Calculated results with some random noise added

Q: What does approximate HSE06 give for the 1NN complex of the Sc-on-Hf substitution with one F atom in place of a host O atom in ferroelectric orthorhombic HfO2?
A: The transition level below conduction band (0/-2) is 0 eV.

Task: estimate the approximate HSE06 result for the F_i-F_i pair in monoclinic ZrO2 (P21/c) (remark: the host may rearrange around F_i–F_i(0)).
Answer: transition level below conduction band (0/-2) 2.83 eV

Task: estimate the approximate HSE06 result for La at a site normally held by Hf as a nearest neighbour of the Al-on-Hf substitution in HfZrO4 (Pc) (an ordered alloy) (remark: the host may rearrange around Al_Hf–La_Hf(+2); the host may rearrange around Al_Hf–La_Hf(+1)).
Answer: +2/+1 level below the conduction band minimum 5.16 eV

Q: What does approximate HSE06 give for the Ga vacancy in wurtzite GaN?
A: The depth of the +1/0 level below the CBM is 2.2 eV.

Task: estimate the approximate HSE06 result for P on the Si sublattice paired with a single Ge vacancy at nearest-neighbour distance in SiGe, ordered as zinc blende (the real alloy is random) (remark: P_Si–v_Ge(+1) can rearrange into a lower defect; P_Si–v_Ge(0) can rearrange into a lower defect; at or just beyond a band edge in HSE06).
Answer: +1/0 transition level relative to the CBM (downward) 1.12 eV

Task: estimate the approximate HSE06 result for the first-neighbour pair formed by the Mg-on-Al substitution and F on the O sublattice in θ-Al2O3.
Answer: E_C − ε(+1/0) 6.89 eV

Task: estimate the approximate HSE06 result for F at an O site beside C on the O site in beta-Ga2O3 (remark: the host may rearrange around C_O–F_O(+3)).
Answer: CBM-referenced depth of ε(+3/+1) 2.16 eV

Q: What does approximate HSE06 give for substitutional Mg on the Si site directly beside Mg occupying one Si site in alpha-quartz SiO2 (remark: Mg_Si–Mg_Si can rearrange into a lower defect)?
A: The depth of the -1/-2 level below the CBM is 3.98 eV.

Task: estimate the approximate HSE06 result for a missing oxygen atom in bixbyite Sc2O3.
Answer: +1/0 level below the conduction band minimum 2.03 eV

Q: What does approximate HSE06 give for N on O's site in rutile SnO2 (remark: N_O(+5) can rearrange into a lower defect; N_O(+5) may not be converged; N_O(+4) may not be converged; the host may rearrange around N_O(+4); the host may rearrange around N_O(+5))?
A: The distance of the +5/+4 level below the conduction band is 3.12 eV.

Q: What does approximate HSE06 give for Se substituting for P beside a P_In substitution in zinc-blende InP?
A: The ε(+2/+1) measured down from the conduction band edge is 1.48 eV.

Q: What does approximate HSE06 give for Si on Ge's site next to a vacancy of Ge in rutile GeO2 (remark: Si_Ge–v_Ge(+2) can rearrange into a lower defect; the host may rearrange around Si_Ge–v_Ge(0); Si_Ge–v_Ge can rearrange into a lower defect)?
A: The transition level below conduction band (+2/0) is 3.22 eV.

Q: What does approximate HSE06 give for a nearest-neighbor pair of a C_i interstitial and germanium replacing a carbon atom in diamond (C)?
A: The distance of the +1/0 level below the conduction band is 4.36 eV.